Surrogate-model predictions

[ML-predicted r2SCAN] 4H-SiC, Mn on the Si site paired with a Si vacancy in charge state +2: energy barrier for diffusion (excluding formation) = 4.87 eV
[surrogate r2SCAN] orthorhombic YF3, interstitial Cu atoms [+1]: diffusion barrier = 1.13 eV
[ML-predicted r2SCAN] YOF (R-3m), interstitial Pd atom carrying total charge +2, rhombohedral: migration enthalpy = 2.1 eV
[ML-r2SCAN] Ga2O3 (C2/m), Bi migration by the interstitial mechanism, β-phase, charge +5: migration barrier = 1.84 eV